Estimated by a model fitted to DFT

Formula & Space group & System & Method & Result \\
\hline
Si3N4 & - & interstitial Zn atoms with charge +2, β-phase & ML-estimated HSE06 & migration enthalpy 0.07 eV \\
BN & F-43m & -1 state of Au_i, zinc-blende & surrogate HSE06 & migration energy 2.82 eV \\
HfO2 & P21/c & Fe(i) with charge +3, monoclinic & estimated r2SCAN & migration barrier 3.34 eV \\
ZnTe & - & interstitial Mn atoms in charge state 0, zinc-blende & ML-r2SCAN & migration barrier 0.42 eV \\